Calculated results with some random noise added

[approximate HSE06] polar orthorhombic HfO2, Sr on Hf's site next to Ta on Hf's site: complex binding energy for total charge -2 = -0.02 eV